Machine-learning estimates, not calculations

Compound	Symmetry	System	Theory	Migration barrier [eV]
bulk 2H-tungsten(IV) selenide	P63/mmc	Be_i migration, doubly positive	surrogate r2SCAN meta-GGA	0.92
rock-salt magnesium monoxide	Fm-3m	migration of the P_Mg–Vac_Mg pair, singly negative	ML-r2SCAN meta-GGA	2.71
garnet Y3Al5O12	Ia-3d	As_i migration, triply positive	ML-estimated HSE06 hybrid DFT	1.23